According to ML-DFT-HSE06, Na2HgRu(CN)6 (Fm-3m) has a predicted band gap of 5.53 eV. According to ML-G0W0 with spin-orbit coupling, ordered YTe0.25Se0.75S (Pnma) has a predicted band gap of 1.31 eV. According to ML-DFT-HSE06, BeAl2SiN4 (Cm) has a predicted band gap of 5.83 eV. At the ML-DFT-HSE06 level, MgCdIn4Se4S4 (F-43m) shows a predicted band gap of 1.61 eV. According to ML-DFT-HSE06, CuGePSe (Pca21) has a predicted band gap of 0.97 eV. According to ML-DD-r²SCANH with spin-orbit coupling, Ba12Pt4SeS7 (P21/c) has a predicted band gap of 2.31 eV. At the ML-DFT-HSE06 level, CaPdB (Pnma) shows a predicted band gap of 0.00 eV. At the ML-DFT-HSE06 level, Li2Sr2(SO4)3 (P213) shows a predicted band gap of 7.62 eV. According to ML-HSE06+D3, AlSb3Te6 (P21/m) has a predicted band gap of 0.52 eV. According to ML-DFT-HSE06, Tb2Nb4O13 (I212121) (remark: 4f levels left out) has a predicted band gap of 4.22 eV. According to ML-DD-RSH-CAM with spin-orbit coupling, CaLu2O4 (Pnma) has a predicted band gap of 6.63 eV. According to ML-DFT-HSE06, TlBi3Te2I6 (P-1) has a predicted band gap of 1.85 eV. At the ML-DFT-HSE06 level, C13H17N3Se4 (Imma) shows a predicted band gap of 2.47 eV. According to ML-DFT-HSE06, Na3Ga2Sb2F15 (P63/mmc) has a predicted band gap of 6.05 eV. At the ML-DFT-HSE06 level, La3Mo4O12 (Im-3m) shows a predicted band gap of 0.05 eV. At the ML-G0W0 with spin-orbit coupling level, MgTl2GeP4 (I-42m) shows a predicted band gap of 1.09 eV. At the ML-DFT-HSE06 level, C14H6LiN7O3 (Cm) shows a predicted band gap of 3.05 eV. According to ML-DFT-HSE06, Ba2Sc2Se5 (Pnna) has a predicted band gap of 2.18 eV. At the ML-DFT-HSE06 level, Cr2BiRuO8 (P-1) shows a predicted band gap of 0.46 eV. According to ML-DFT-HSE06, Cs2GaFeH7 (P312) has a predicted band gap of 3.12 eV. According to ML-DFT-HSE06, La3Sc2Sn3O9N3 (R-3c) has a predicted band gap of 3.45 eV. At the ML-DFT-HSE06 level, La2Cu(SeO3)4 (P21/c) shows a predicted band gap of 4.11 eV. At the ML-DFT-HSE06 level, ordered Ba0.5Sr0.5V2N4 (P-31m) shows a predicted band gap of 2.35 eV. According to ML-DFT-HSE06, Cs4Ti3SiB4O16 (I-42m) has a predicted band gap of 5.13 eV. At the ML-DFT-HSE06 level, La6Ga4Fe2Sn9O36 (R3) shows a predicted band gap of 3.87 eV. According to ML-DFT-HSE06, C2H6OS (P21/c) has a predicted band gap of 5.89 eV. According to ML-DFT-HSE06, NdBiO3 (P-1) (remark: 4f levels left out) has a predicted band gap of 3.65 eV. According to ML-DFT-HSE06, TaNiRu (Pnma) has a predicted band gap of 0.00 eV. At the ML-DFT-HSE06 level, Sr(NH3)2I2 (C2/m) shows a predicted band gap of 4.89 eV. At the ML-PBE0 level, Ti2Zn2SeF10 (P-3m1) shows a predicted band gap of 3.85 eV. According to ML-DFT-HSE06, NaAl5Ti2O12 (Pbam) has a predicted band gap of 4.55 eV. According to ML-DFT-HSE06, Zr5In4 (P63/mcm) has a predicted band gap of 0.00 eV.